Predictions of a model fitted to DFT for real and hypothetical materials.

Task: estimate the ML-RPBE result for the (112) surface of GaAlSb2 (P-4m2).
Answer: ΔE_H (RPBE) 0.50 eV

Q: What does ML-RPBE give for the Ca₄SnO₅ (132) surface (Pmm2, #25)?
A: The ΔE_H (RPBE) is 0.21 eV.

Q: What does ML-RPBE give for the NbCuAu₇Ga (001) surface (Cm, #8)?
A: The ΔE_H (RPBE) is 0.17 eV.

Task: estimate the ML-r2SCAN result for the MnFe₄Si₃ (511) surface (Cmmm, #65).
Answer: meta-GGA (r2SCAN) adsorption energy for *Cl -1.54 eV

Task: estimate the ML model of the study of adsorption in HSE06+D4 (starting from r2SCAN's structures) result for the CuMg₃₁O₃₂ (211) surface (Pm3̄m, #221).
Answer: adsorption energy of hydrogen from HSE06 with the D4 dispersion correction -1.20 eV

Q: What does an ML model of the study of adsorption in HSE06+D4 (starting from r2SCAN's structures) give for the Pt₃Al₂ (0001) surface (P6₃/mmc, #194)?
A: The adsorption energy of oxygen from HSE06 with the D4 dispersion correction is 1.33 eV.

Q: What does ML-RPBE give for the Ga₅NiBr (001) surface (P4/mmm, #123)?
A: The ΔE_O (RPBE) is 0.90 eV.

Task: estimate the ML-RPBE result for the VPdP₂ (110) surface (Pmc2₁, #26).
Answer: ΔE_H (RPBE) -0.16 eV

Task: estimate the ML-RPBE result for the (010) surface of Mn5Ir7 (Cmmm).
Answer: ΔE_O (RPBE) -0.03 eV

Q: What does ML-RPBE give for the Ti₃BC₂ (010) surface (Cmcm, #63)?
A: The ΔE_Cl (RPBE) is -1.88 eV.

Task: estimate the ML-r2SCAN result for the Ti₇Ir₂₂Zn₇ (001) surface (Pmmm, #47).
Answer: E_ads of H₂O (r2SCAN) -0.51 eV

Q: What does ML-RPBE give for the (120) surface of Pa3Ta9Nb4P12F4 (Pmm2)?
A: The ΔE_H (RPBE) is -0.74 eV.

Q: What does an ML model of the study of adsorption in HSE06 (starting from r2SCAN's structures) give for the Pt₃Tl (111) surface (Pm3̄m, #221)?
A: The E_ads of OH (HSE06) is 0.76 eV.

Q: What does ML-RPBE give for the (021) surface of Zr4CoN2 (Cmcm)?
A: The DFT-RPBE CO adsorption energy is -2.47 eV.

Task: estimate the ML-RPBE result for the RhSiSe (010) surface (P2₁/c, #14).
Answer: ΔE_H (RPBE) -0.03 eV

Q: What does ML-RPBE give for the Sr₂Ge₃O₈ (201̄) surface (P2₁, #4)?
A: The DFT-RPBE OH adsorption energy is 1.44 eV.

Q: What does an ML model of the study of adsorption in HSE06+D4 (starting from r2SCAN+rVV10's structures) give for the Ga₄SnSb₂S (102) surface (I4̄2m, #121)?
A: The adsorption energy of sulfur from HSE06 with the D4 dispersion correction is -0.50 eV.

Q: What does ML-RPBE give for the PdRh₂Si₂ (001) surface (I4/mmm, #139)?
A: The ΔE_H (RPBE) is -0.04 eV.

Task: estimate the ML-RPBE result for the (10-10) surface of Sc3Ge2Mg3 (P-62m).
Answer: ΔE_O (RPBE) -3.22 eV

Q: What does an ML model of the study of adsorption in HSE06 (starting from r2SCAN's structures) give for the (111) surface of Sn2O (Pbcn)?
A: The hybrid-DFT (HSE06) adsorption energy for *Cl is -0.82 eV.

Task: estimate the ML-r2SCAN result for the AgSn₂Bi₃ (101) surface (P4/mmm, #123).
Answer: meta-GGA (r2SCAN) adsorption energy for *H 0.33 eV

Task: estimate the ML model of the study of adsorption in HSE06 (starting from r2SCAN's structures) result for the ZrCo₂ (110) surface (P4/mmm, #123).
Answer: E_ads of OH (HSE06) -1.88 eV

Task: estimate the ML model of the study of adsorption in HSE06 (starting from r2SCAN's structures) result for the Zr₃RhN (112) surface (Cmcm, #63).
Answer: hybrid-DFT (HSE06) adsorption energy for *F -2.84 eV

Q: What does an ML model of the study of adsorption in HSE06 (starting from r2SCAN's structures) give for the Cd₂Y₂Te₅ (403̄) surface (C2, #5)?
A: The hybrid-DFT (HSE06) adsorption energy for *S is -0.07 eV.